Predictions of a model fitted to DFT for real and hypothetical materials (not calculations)

At the ML-HSE06 with spin–orbit coupling level, GaAsP (43.75% P)/In0.1875Ga0.8125As0.25P0.75 on GaAs(001) (remark: this method failed a lab check) shows a conduction-band offset (In0.1875Ga0.8125As0.25P0.75 minus GaAs0.5625P0.4375) of -0.02 eV.
According to ML-HSE06 with spin–orbit coupling, GaAs0.25P0.75/AlAs on InP(110) (remark: this method failed a lab check) has a conduction-band offset (AlAs minus GaAs0.25P0.75) of 0.49 eV.
At the ML-HSE06 with spin–orbit coupling level, In0.625Ga0.375As0.375P0.625/Hg0.0625Mg0.9375S on ZnS(001) (remark: this method failed a lab check) shows a conduction-band offset (Hg0.0625Mg0.9375S minus In0.625Ga0.375As0.375P0.625) of 0.32 eV.
At the ML-HSE06 with spin–orbit coupling level, AlAsP (81.25% P)/GaAs on GaAs(001) (remark: this method failed a lab check) shows a conduction-band offset (GaAs minus AlAs0.1875P0.8125) of 0.28 eV.
According to ML-HSE06 with spin–orbit coupling, MgSe/In0.25Al0.6875Ga0.0625As on GaAs(001) (remark: this method failed a lab check) has a conduction-band offset (In0.25Al0.6875Ga0.0625As minus MgSe) of -0.03 eV.
At the ML-HSE06 with spin–orbit coupling level, Al0.4375Ga0.5625As0.4375P0.5625/MgSSe (6.25% Se) on In0.125Al0.875As(001) (remark: this method failed a lab check) shows a conduction-band offset (MgS0.9375Se0.0625 minus Al0.4375Ga0.5625As0.4375P0.5625) of 0.34 eV.
According to ML-HSE06 with spin–orbit coupling, MgSTe (6.25% Te)/InGaAs (68.75% In) on InP(001) (remark: this method failed a lab check) has a conduction-band offset (In0.6875Ga0.3125As minus MgS0.9375Te0.0625) of -1.27 eV.
According to ML-HSE06 with spin–orbit coupling, Ge/Si0.1875Ge0.6875Sn0.125 on Si(001) (remark: this method failed a lab check) has a conduction-band offset (Si0.1875Ge0.6875Sn0.125 minus Ge) of -0.20 eV.
According to ML-HSE06 with spin–orbit coupling, MgZnO (18.75% Mg)/ZnO on Mg0.375Zn0.625O(10−10) (remark: this method failed a lab check) has a conduction-band offset (ZnO minus Mg0.1875Zn0.8125O) of -0.24 eV.
According to ML-HSE06 with spin–orbit coupling, Al0.875Ga0.125As0.1875Sb0.8125/In0.625Al0.125Ga0.25As on GaSb(001) (remark: this method failed a lab check) has a conduction-band offset (In0.625Al0.125Ga0.25As minus Al0.875Ga0.125As0.1875Sb0.8125) of -1.13 eV.
According to ML-HSE06 with spin–orbit coupling, InAlAs (50% In)/In0.1875Al0.8125As0.375Sb0.625 on GaSb(110) (remark: this method failed a lab check) has a conduction-band offset (In0.1875Al0.8125As0.375Sb0.625 minus In0.5Al0.5As) of 0.91 eV.
At the ML-HSE06 with spin–orbit coupling level, In0.0625Ga0.9375As0.25P0.75/GaAsP (93.75% P) on GaP(110) (remark: this method failed a lab check) shows a conduction-band offset (GaAs0.0625P0.9375 minus In0.0625Ga0.9375As0.25P0.75) of 0.11 eV.